rhombohedral Ta₂Ba₃S₈ in R-3m, rhombohedral; ML-r2SCAN and r2SCAN+rVV10; high-frequency dielectric constant: 5.22
monoclinic V₂PbCaO₈ in C2/m, monoclinic; ML-r2SCAN+U; estimated VBM–CBM gap: 2.46 eV
a-Si–Mg–O–N (30.2 at.% Si, 8 at.% Mg, 48.1 at.% O and 13.6 at.% N); an ML model of a learned potential; density: 2.56 g/cm^3
W(110)/rock salt-type KCl(110); ML-r2SCAN+rVV10 with HSE06 band edges; ΦBn: 2.09 eV
BP(111)B on an AlInP₂(100) [zincblende (110)] substrate; ML-r2SCAN+rVV10 with HSE06 band edges; valence-band offset (BP minus AlInP₂): 0.44 eV
tetragonal PtPd₁₄Ni in P4/mmm, tetragonal; ML-r2SCAN meta-GGA; Drude plasma frequency: 5.46 eV
Cmcm YGe(001) on Pbam Ca2SnO4(010); ML-r2SCAN+rVV10 with HSE06 band edges (remark: this method failed a lab check); ΦBn: 0.59 eV
film of amorphous Ga₀.₆Hf₀.₄O₁.₇ on InAlAs₂; ML-r2SCAN with hybrid band edges (remark: a learned potential made the glass; this method failed a lab check); conduction band offset (CBO, Ga₀.₆Hf₀.₄O₁.₇ relative to InAlAs₂): 0.68 eV
cubic AlMnPt₂ in Fm-3m, cubic, Al–Mn antisite pair, charge: 0; ML-r2SCAN meta-GGA; formation energy of a close antisite pair: 0.24 eV
orthorhombic Co₃YbP₂ in Pmmn, orthorhombic; ML-r2SCAN meta-GGA; Drude plasma frequency: 2.02 eV
CaAg/GaAs(001) Schottky junction; ML-r2SCAN with HSE06 band edges (remark: this method failed a lab check); ΦBn: 0.24 eV
orthorhombic Hg₃Cd₈Zn₄Se₁₅ in C222, orthorhombic; ML-HSE06 hybrid DFT; high-frequency dielectric constant: 6.74
ML HfSe₂/Cu(111) interface; ML-r2SCAN+rVV10 with HSE06 band edges (remark: this method failed a lab check); ΦBn: 0.17 eV
YAu/β-Ga₂O₃(-201) Schottky junction; ML-r2SCAN with HSE06 band edges (remark: this method failed a lab check); ΦBn: -0.27 eV
NaLaTa2O7 in I-4m2; ML-r2SCAN meta-GGA; high-frequency dielectric constant: 4.19
triclinic ZnWO₄·H₂O in P-1, triclinic, Zn interstitial; ML-HSE06 hybrid DFT (remark: further charges may be stable); E(+1/0) - E_VBM: 4.31 eV
orthorhombic copper germanate in Pmma, orthorhombic, Cu–Ge antisite pair, charge: 0; ML-r2SCAN+rVV10; formation energy of a close antisite pair: 2.30 eV
NbGa₃/AlP(001) Schottky junction; ML-r2SCAN with HSE06 band edges (remark: this method failed a lab check); ΦBn: 0.57 eV
film of amorphous Mg₀.₆Lu₀.₄O₁.₂ on ML MoSe₂; ML-r2SCAN with hybrid band edges (remark: a learned potential made the glass; this method failed a lab check); conduction band offset (CBO, Mg₀.₆Lu₀.₄O₁.₂ relative to MoSe₂): 2.74 eV
V(110)/W-terminated CuAl2-type W₂B(001); ML-r2SCAN+rVV10 (remark: this method failed a lab check); W_sep: 5.84 J/m2
monoclinic Ca₂BaO₃ in P2/m, monoclinic; ML-B3LYP (remark: without LO-TO splitting); highest Γ-point phonon frequency: 477 cm⁻¹
orthorhombic Co₂SrGeN in Cmcm, orthorhombic, (110) slab; ML-r2SCAN meta-GGA; E_vac − EF: 2.31 eV
CaLa2O6 in P-31m, (11-21) surface, from the bulk band edges; ML-r2SCAN meta-GGA; ionization potential (IP): 5.19 eV
Si24Se47S in P1; ML-r2SCAN meta-GGA; electronic dielectric permittivity εel (r2SCAN meta-GGA): 4.93